Output of a DFT surrogate for possibly hypothetical materials (not simulated directly):

Task: estimate the ML-r2SCAN+rVV10 result for Li2HgGeTe3Se (Cm) (at 300 K).
Answer: isochoric heat capacity 1.33 MJ/(m³ K)

Q: What does ML-r2SCAN give for C14H15BrO4S (P-1) (at T = 300 K)?
A: The isochoric heat capacity is 1.66 MJ/(m³ K).

Task: estimate the ML-r2SCAN result for Ca2OSe (P-1) (at 300 K).
Answer: isochoric heat capacity 1.77 MJ/(m³ K)

Q: What does ML-r2SCAN+rVV10 give for RbAg2Au3P2 (R-3m) (at T = 300 K)?
A: The isochoric heat capacity is 1.76 MJ/(m³ K).

Task: estimate the ML-r2SCAN+rVV10 result for TiAl2MoS12 (Pm) (at 300 K).
Answer: isochoric heat capacity 1.70 MJ/(m³ K)

Task: estimate the ML-r2SCAN+rVV10 result for CaBiO2F (P4/nmm) (at T = 300 K).
Answer: isochoric heat capacity 2.24 MJ/(m³ K)

Q: What does ML-r2SCAN+U give for Mn2ScCr3O8 (R-3m) (at T = 300 K)?
A: The isochoric heat capacity is 2.78 MJ/(m³ K).

Task: estimate the ML-r2SCAN+U result for Ag2FeYS4 (P-3m1) (at T = 300 K).
Answer: isochoric heat capacity 1.78 MJ/(m³ K)

Task: estimate the ML-r2SCAN result for Al15Ga5S9N12O3 (I-4) (at 300 K).
Answer: isochoric heat capacity 2.03 MJ/(m³ K)

Q: What does ML-r2SCAN+U give for ZnMnGe2O6 (R3m) (at 300 K)?
A: The isochoric heat capacity is 2.94 MJ/(m³ K).

Task: estimate the ML-r2SCAN+rVV10 result for Ca2LaGaTe4 (P2/m) (at 300 K).
Answer: isochoric heat capacity 1.22 MJ/(m³ K)

Task: estimate the ML-r2SCAN result for TiInCoPO7 (P-1) (at T = 300 K).
Answer: isochoric heat capacity 2.59 MJ/(m³ K)

Q: What does ML-r2SCAN+rVV10 give for Ba2SrH4Cl2 (I4/mmm) (at T = 300 K)?
A: The isochoric heat capacity is 1.41 MJ/(m³ K).

Task: estimate the ML-r2SCAN result for BaMg2F8 (C2) (at 300 K).
Answer: isochoric heat capacity 2.66 MJ/(m³ K)

Task: estimate the ML-r2SCAN result for BaPdWO6 (P312) (at T = 300 K).
Answer: isochoric heat capacity 2.08 MJ/(m³ K)

Task: estimate the ML-r2SCAN+rVV10 result for Rb2BaSrH12Rh2 (P-421m) (at T = 300 K).
Answer: isochoric heat capacity 1.45 MJ/(m³ K)

Task: estimate the ML-r2SCAN result for Y2HgSe4 (Pnma) (at T = 300 K).
Answer: isochoric heat capacity 1.39 MJ/(m³ K)

Q: What does ML-r2SCAN give for Rb21Si3Ag7Ge33 (R-3c) (at T = 300 K)?
A: The isochoric heat capacity is 1.27 MJ/(m³ K).

Q: What does ML-r2SCAN+U give for NaFeSi2S6 (C2/c) (at T = 300 K)?
A: The isochoric heat capacity is 1.69 MJ/(m³ K).

Q: What does ML-r2SCAN+U give for Na3Li3Cr2F12 garnet (at T = 300 K)?
A: The isochoric heat capacity is 2.92 MJ/(m³ K).

Task: estimate the ML-r2SCAN+U result for beta′-LiNiPO4 (at T = 300 K).
Answer: isochoric heat capacity 2.89 MJ/(m³ K)

Q: What does ML-r2SCAN give for BaInBO4 (P21/m) (at T = 300 K)?
A: The isochoric heat capacity is 2.21 MJ/(m³ K).

Task: estimate the ML-r2SCAN result for ZnInO(PO4) (Pnma) (at T = 300 K).
Answer: isochoric heat capacity 2.35 MJ/(m³ K)

Task: estimate the ML-r2SCAN result for Rb3BaAlGeH4 (P3m1) (at 300 K).
Answer: isochoric heat capacity 1.09 MJ/(m³ K)

Q: What does ML-r2SCAN give for Ca10(CrO4)6Se (P-3) (at T = 300 K)?
A: The isochoric heat capacity is 2.29 MJ/(m³ K).

Q: What does ML-r2SCAN+U give for GaAlTiO5 (Cmc21) (at T = 300 K)?
A: The isochoric heat capacity is 2.76 MJ/(m³ K).

Q: What does ML-r2SCAN+U give for Ba3Mn2V4O14F2 (C2/m) (at 300 K)?
A: The isochoric heat capacity is 2.18 MJ/(m³ K).

Task: estimate the ML-r2SCAN+U result for CaMoSbO6 (C2/c) (at T = 300 K).
Answer: isochoric heat capacity 2.36 MJ/(m³ K)

Task: estimate the ML-r2SCAN+rVV10 result for SrCeBr6 (Pmma) (at 300 K).
Answer: isochoric heat capacity 1.29 MJ/(m³ K)

Task: estimate the ML-r2SCAN result for Li5Nb5WO18 (P1) (at T = 300 K).
Answer: isochoric heat capacity 2.84 MJ/(m³ K)

Q: What does ML-r2SCAN give for SrSeO4 (I41/a) (at 300 K)?
A: The isochoric heat capacity is 2.22 MJ/(m³ K).

Q: What does ML-r2SCAN give for Ba2CaIrO6 (Fm-3m) (at T = 300 K)?
A: The isochoric heat capacity is 2.31 MJ/(m³ K).